{"compound": "ZnGa₁₂As₂Se₁₃", "space_group": "Cm, monoclinic", "method": "ML-DFT (r2SCAN)", "estimated bandgap energy [eV]": 1.26}
{"compound": "Sr₂NiTaO₆", "space_group": "I4/m, tetragonal", "method": "ML-r2SCAN+U", "estimated bandgap energy [eV]": 0.15}
{"compound": "UMn₆Pt₃Rh₃W₃N", "space_group": "P4/mmm, tetragonal", "method": "ML-DFT (r2SCAN)", "estimated bandgap energy [eV]": 0.00}
{"compound": "Ga₂RhH₂", "space_group": "P4, tetragonal", "method": "ML-r2SCAN+rVV10", "estimated bandgap energy [eV]": 0.00}
{"compound": "N₁₂H₁₆NiO₂Tc₈", "space_group": "P-1, triclinic", "method": "ML-r2SCAN+rVV10", "estimated bandgap energy [eV]": 0.15}
{"compound": "NbPt₁₂Sn₃", "space_group": "P4/mmm, tetragonal", "method": "ML-DFT (r2SCAN)", "estimated bandgap energy [eV]": 0.00}
{"compound": "Al₂Ag₃Ga", "space_group": "Cmmm, orthorhombic", "method": "ML-DFT (r2SCAN)", "estimated bandgap energy [eV]": 0.00}
{"compound": "Mg₂MnN₃", "space_group": "Cmc2₁, orthorhombic", "method": "ML-DFT (r2SCAN)", "estimated bandgap energy [eV]": 0.59}
{"compound": "V₃Mo₂Os", "space_group": "Cmmm, orthorhombic", "method": "ML-DFT (r2SCAN)", "estimated bandgap energy [eV]": 0.00}
{"compound": "Co₃ZrSe₈", "space_group": "C2/m, monoclinic", "method": "ML-r2SCAN+rVV10", "estimated bandgap energy [eV]": 0.00}
{"compound": "Ta6NbV6Ge5Ru5W", "space_group": "Immm", "method": "ML-DFT (r2SCAN)", "estimated bandgap energy [eV]": 0.00}
{"compound": "MAX-phase V₂GeC", "method": "ML-DFT (r2SCAN)", "estimated bandgap energy [eV]": 0.00}
{"compound": "Au₂RuSe₃", "space_group": "P1, triclinic", "method": "ML-r2SCAN+rVV10", "estimated bandgap energy [eV]": 0.00}
{"compound": "GaCu₂Ag₂BIr₄", "space_group": "F-43m, cubic", "method": "ML-r2SCAN+rVV10", "estimated bandgap energy [eV]": 0.00}
{"compound": "Ba₂YGa", "space_group": "Pnna, orthorhombic", "method": "ML-DFT (r2SCAN)", "estimated bandgap energy [eV]": 0.00}
{"compound": "Li₃NiTe₃Pt₂", "space_group": "P6₃/mmc, hexagonal", "method": "ML-DFT (LDA)", "estimated bandgap energy [eV]": 0.00}
{"compound": "MgPd7Sb2", "space_group": "I4/mmm", "method": "ML-DFT (LDA)", "estimated bandgap energy [eV]": 0.00}
{"compound": "LiHfTiP₃S₆O₆", "space_group": "Pmma, orthorhombic", "method": "ML-rev-vdW-DF2", "estimated bandgap energy [eV]": 0.92}
{"compound": "YNi₄Pd₈", "space_group": "Cmmm, orthorhombic", "method": "ML-DFT (r2SCAN)", "estimated bandgap energy [eV]": 0.00}
{"compound": "HfSbZn", "space_group": "P-6m2, hexagonal", "method": "ML-DFT (r2SCAN)", "estimated bandgap energy [eV]": 0.00}
{"compound": "MgBeH₄", "space_group": "Cmcm, orthorhombic", "method": "ML-DFT (r2SCAN)", "estimated bandgap energy [eV]": 4.21}
{"compound": "BeAl₆VNiO₁₂", "space_group": "P-1, triclinic", "method": "ML-r2SCAN+U", "estimated bandgap energy [eV]": 1.63}
{"compound": "Sr₈ZnGaRh", "space_group": "P4/mmm, tetragonal", "method": "ML-DFT (r2SCAN)", "estimated bandgap energy [eV]": 0.00}
{"compound": "YHfAl₃Pd₄Au₃", "space_group": "P4/nmm, tetragonal", "method": "ML-DFT (r2SCAN)", "estimated bandgap energy [eV]": 0.00}